Provenance: each value below was estimated by a machine-learned model emulating the named method, and none was calculated or measured. Some random noise has been added.

Here the interstitial detachment energy (cost of moving the added interstitial far from the cluster, all species neutral) for Si containing one C atom in an interstitial position attached to the dopant-decorated vacancy Bi3V is given by ML-HSE as about 1.6 eV.
With the ML-r²SCAN functional, the work of separation for Sn(100)/CoSi$_2$(110) (fluorite structure) with 10.0 F atoms per square nanometre between film and substrate (remark: not checked against measurements) works out to 0.10 J/m2.
In ML-r²SCAN, the interface segregation energy (referenced to the dopant inside the semiconductor, negative if the best interface site attracts it) associated with one Li atom in an interstitial position in the interfacial region of ErSb/SiGe(110) (remark: an idealized interface) is -1.05 eV.
In the case of the Pd_{Ge}–W_{Si} pair in zinc-blende Si0.5Ge0.5 (F-43m, ordered alloy), the binding energy (positive if they attract) (between neutral defects) from ML-HSE is 0.58 eV.
We consider the Tl(0001)-on-MoB$_2$(01$\bar{1}$2) (rhombohedral MoB$_2$ structure) interface carrying 1.4e15 atoms/cm² of Cl (remark: not checked against measurements), for which the ML-r²SCAN work of separation (relaxed separated slabs minus the joined interface, per unit area, with the impurity on its preferred side) is 1.67 J/m2.
With ML-r²SCAN+rVV10, the relaxed work of separation (cost per unit area of detaching the film, with the impurity on the more favourable face) for the TiN(001)/MgTiO$_3$(10$\bar{1}$4) (ilmenite structure) stack with 10.7 atoms of H per square nanometre between the layers (remark: this method failed a lab check: a work of adhesion's change between two substrates) is 0.6 J/m2.
According to ML-r²SCAN+rVV10, the impurity-modified work of separation for Au(111) on TiSi$_2$(001) (C49 structure) with an amount of Cr equivalent to 0.38 ML where the two meet (remark: this method has passed no lab check, and failed one on pairs that react) equals about 2.82 J/m2.
The entry for the Cu(001)/V$_2$O$_5$(001) (shcherbinaite structure) junction incorporating B impurities at 3.3e14 cm⁻² (remark: not checked against measurements) records the ML-r²SCAN work of separation after relaxation as about 0.8 J/m2.
Using ML-r²SCAN, we find that the work of separation (relaxed, with the impurity staying on whichever surface gives the lower energy) for the Ru(0001)-on-HfO$_2$(001) (baddeleyite structure) interface carrying 2.5 atoms/nm² of Cl (remark: not checked against measurements) is 0.11 J/m2.
Next is a single Cl interstitial at the buried interface of ScNiGa$_2$-covered Si(100) (remark: an idealized interface), where ML-r²SCAN puts the segregation energy per atom (most stable interface position minus a position inside the semiconductor) at about -3.9 eV.
In the ML-r²SCAN+rVV10 description of Au(111) bonded to Ti-terminated PbTiO$_3$(100) (tetragonal perovskite structure) with 6.1e14 atoms/cm² of F in between (remark: this method failed a lab check: a work of adhesion's change between two substrates), the work of separation after relaxation is 1.0 J/m2.
What does ML-r²SCAN+rVV10 give for the relaxed interfacial work of separation of an interface holding Cr impurities at 7.4e14 cm⁻² between Ta(110) and WSi$_2$(101) (molybdenum disilicide structure) (remark: this method has passed no lab check, and failed one on pairs that react)? 4.4 J/m2.
For a Ca_Si-Ni_i pair in Si-I, ML-HSE gives the binding energy (positive if they attract) (between neutral defects) as 2.44 eV.
